Formula, Symmetry, Functional, Hole effective mass along the c axis [m_e]
Sr5Al2Ge2N8, Pbcn, ML-r2SCAN, 2.2